However they are worded, all statements below give machine-learned estimates of the named method's results, not calculations or measurements. Some random noise has been added.

Applied to Bi on the Si sublattice in the interfacial region of Nb₃Sn/Si (100) (remark: an idealized interface), ML-predicted r²SCAN gives the segregation energy as -1.89 eV.
The ML-predicted HSE functional places the pairing energy for neutral pair from neutral constituents (isolated defects minus complex) for the arsenic-vacancy pair (AsHf–VO) in HZO (Pc, No. 7, modeled as an ordered alloy) at about 2.0 eV.
The value we adopt for the ML-predicted HSE E_bind for neutral pair from neutral constituents (> 0 is attractive) of the Nb–Co complex (Nb_Si–Co_i) in zinc-blende SiGe (ordered alloy) is 1.48 eV.
In this work, the binding energy (neutral pair from neutral constituents, > 0 is attractive) for a complex of Co at an interstitial site and a Sb-on-Ge substitution in zincblende SiGe (No. 216, an ordered alloy) at the ML-predicted HSE level is 0.36 eV.
